Properties predicted by machine learning for real and hypothetical materials:

Crystal; Symmetry; Functional; Estimated band gap [eV]
monoclinic SrMgCr4O8; P21, monoclinic; ML-HSE06 hybrid DFT; 4.02
tetragonal Cu3PSe2S2; P-421m, tetragonal; ML-HSE06 hybrid DFT; 1.52
ScN2P2; P-3m1; ML-HSE06 hybrid DFT; 0.00
triclinic NiMo3Se4; P-1, triclinic; ML-HSE06 hybrid DFT; 0.34
triclinic Gd2OTe2; P-1, triclinic; ML-HSE06 hybrid DFT; 1.73
hexagonal Si3C4; P63mc, hexagonal; ML-DD-RSH-CAM; 2.67
hexagonal Pb3Se2S; P63/mmc, hexagonal; ML-HSE06 hybrid DFT; 0.64
Ga8SiO14; C2/m; ML-HSE06 hybrid DFT; 4.16
triclinic SrUO2(SeO3)2; P-1, triclinic; ML-HSE06 hybrid DFT; 3.84
vacancy-ordered double perovskite cesium platinum iodide; -; ML-HSE06 hybrid DFT; 1.19
trigonal NaPbLuF6; P-31c, trigonal; ML-HSE06 hybrid DFT; 6.41
triclinic Li9Mn6Pt9S32; P-1, triclinic; ML-HSE06 hybrid DFT; 0.73